These calculated values have been blurred a little, so none is exact.

For a system consisting of Ni migration by the vacancy mechanism in Ti (P63/mmc, hcp, on Ti's site, paired with a vacancy of Ti), the approximate r2SCAN top of the highest hop in which the guest moves is about 0.97 eV.
Within the approximate HSE06 approximation, the binding energy (positive if they attract) (Fermi level at the host's own trapped hole's level) for a pair made of a nitrogen-for-oxygen substitution and a fluorine interstitial in monoclinic zirconia (P21/c) (remark: N_O–F_i(+6) can rearrange into a lower defect; the host may rearrange around N_O–F_i(+6); N_O–F_i(+6) may not be converged; N_O–F_i can rearrange into a lower defect; F_i(+1) can rearrange into a lower defect; F_i can rearrange into a lower defect) takes the value about 1.5 eV.
Question: For B in place of Al or In at the interface of In0.5Al0.5As on InP(001) (1.43×10¹⁴ per cm²), what is the shift of the band offsets (In0.5Al0.5As less InP) in approximate HSE06? Answer: 0.01 eV.
Q: What is the approximate HSE06 metastable transition level above valence band (+3/+2) for S on O's site next to Si on Hf's site in monoclinic HfO2 (P21/c) (remark: a level of S_O–Si_Hf may be missing)? A: 1.08 eV.
In the case of a pair made of a hydrogen interstitial and a hydrogen interstitial in cuprite (cuprous oxide), the binding energy (positive if they attract) (between neutral defects) from approximate HSE06 is 1.4 eV.
[approximate HSE06] The binding energy (positive if they attract) (Al_Ga(0) + N_O(+4) + h⁺ → Al_Ga–N_O(+5)) for a pair made of an aluminum-for-gallium substitution and a nitrogen-for-oxygen substitution in β-gallium oxide (remark: Al_Ga–N_O(+5) may not be converged; the host may rearrange around Al_Ga–N_O(+5)) is 0.02 eV.
Question: For interstitial As in the amorphous film of an a-Ti0.50(Si,Ge)0.50/Si0.5Ge0.5 contact (site 3, 3 Ti, 2 Ge and 2 Si neighbors, sample 17), what is the shift of the electron barrier in approximate HSE06 + SOC? Answer: 0.0 eV.
We report the approximate r2SCAN lowest energy found relative to the nearest pair (charge 0, 3.69 Å apart) for a pair made of a fluorine-for-oxygen substitution and an yttrium-for-zirconium substitution in ordered Hf0.5Zr0.5O2 (Pc, ordered alloy structure) as about 0.17 eV.
The binding energy (positive if they attract) (between neutral defects) for a pair made of a gallium-for-cadmium substitution and a vacancy on the tellurium sublattice in cadmium telluride, according to approximate HSE06, is 0.34 eV.
The entry for monolayer ZrNCl stacked on monolayer In2Se3-oct records the approximate r2SCAN+rVV10 with HSE06 band edges electron barrier from the lower sheet into the upper as about 0.70 eV.
The approximate r2SCAN number for the energy relative to the main interface site (in place of Ge, in the first atomic layer of Si0.25Ge0.75) of aluminum replacing germanium or silicon at the interface between the Ge layer and the Si0.25Ge0.75(001) substrate (1.59×10¹⁴ cm⁻²) (remark: the alloy is an ordered stand-in) is 0.1 eV.
With approximate r2SCAN+rVV10 with HSE06 band edges, the electron barrier for Ir(111)/HfO2(101) (tetragonal zirconia type) is about 2.69 eV.
In approximate HSE06 + SOC, the electron barrier from the first layer into the second associated with the Cd0.0625Mg0.9375S0.75Te0.25–CdS heterointerface, (001) orientation, at the in-plane lattice constant of InP is -1.32 eV.
For reference, the approximate r2SCAN transition level above valence band (+1/0) for a pair made of a lutetium-for-hafnium substitution and a lutetium-for-hafnium substitution in baddeleyite-type hafnium oxide (remark: the host may rearrange around Lu_Hf–Lu_Hf(+1); a lower state of Lu_Hf–Lu_Hf(+1) may be missing; the host may rearrange around Lu_Hf–Lu_Hf(0)) is about -0.5 eV.
As for the interface between TaPd2 and Ge(110) (remark: this method failed its lab check), the hole barrier with approximate r2SCAN with HSE06 band edges comes out at about 0.64 eV.
Note on gallium-vacancy-assisted migration of gallium-site indium in β-gallium oxide (q=-3) (remark: The r2SCAN search in the smaller supercell gave a path whose top lies 0.4 eV above this path's highest saddle in that same cell): top of the highest hop in which the guest moves with approximate HSE06 is 1.99 eV.
